Machine-learning estimates, not calculations

According to surrogate r2SCAN+rVV10, a film of ZrGe(001) on Mo₃Si(110) has an ideal work of separation (W_sep) of 3.85 J/m².
According to surrogate r2SCAN+rVV10, a film of NbGa₃(001) on BaMoO₄(001) (remark: this method failed a lab check: work of separation) has an ideal work of separation (W_sep) of 1.22 J/m².
According to surrogate r2SCAN+rVV10, a film of Mo₂N(101) on AlP(111)B (remark: this method failed a lab check: work of separation) has an ideal work of separation (W_sep) of 3.14 J/m².
According to surrogate r2SCAN+rVV10, a film of Pt₂Si(101) on BaZnOS(011) (remark: this method failed a lab check: work of separation) has an ideal work of separation (W_sep) of 1.18 J/m².